Surrogate-model predictions

compound & method & remark & work of separation [J/m²] \\
\hline
CaZn$_{2}$As$_{2}$(10-11) (P-3m1) covered by Yb(111) (Fm-3m) & ML-predicted r²SCAN+rVV10 & this method failed a lab check: work of separation & 1.15 \\
Pm-3m MgAu(110) on I41/amd Mo2N(001) & ML-predicted r²SCAN+rVV10 & - & 2.22 \\
ZnSiN$_{2}$(100) (Pna2$_{1}$) covered by CaO(100) (Fm-3m) & ML-predicted r²SCAN+rVV10 & - & 1.2 \\
P63mc GaN(11-20) on R-3 CaPtF6(01-12) & ML-predicted r²SCAN+rVV10 & - & 1 \\
Fm-3m Ni(100) on Fm-3m CsF(100) & ML-predicted r²SCAN+rVV10 & this method failed a lab check: work of separation & 0.34 \\
Ti$_{5}$Se$_{4}$(110) (I4/m) covered by AlB$_{2}$(10-12) (P6/mmm) & ML-predicted r²SCAN+rVV10 & - & 1.31 \\
NiAs(10-11) (P6$_{3}$/mmc) covered by PaN(100) (Fm-3m) & ML-predicted r²SCAN+rVV10 & - & 2.92 \\
AlAs(110) (F-43m) covered by ScAl$_{3}$(100) (Pm-3m) & ML-predicted r²SCAN+rVV10 & this method failed a lab check: work of separation & 1.43 \\
InP(100) (F-43m) covered by LiAlSi(100) (F-43m) & ML-predicted r²SCAN+rVV10 & - & 3.27 \\
AlGaN$_{2}$(010) (Pmc2$_{1}$) [wurtzite (10-10)] covered by NbC(100) (Fm-3m) & ML-predicted r²SCAN+rVV10 & this method failed a lab check: work of separation & 1.55 \\
P4/mmm MnPd(001) on P42/mmc PtS(112) & ML-predicted r²SCAN+rVV10 & this method failed a lab check: work of separation & 2.82 \\
Au$_{2}$O$_{3}$(100) (Fdd2) covered by BaTe(100) (Fm-3m) & ML-predicted r²SCAN+rVV10 & - & 1.66 \\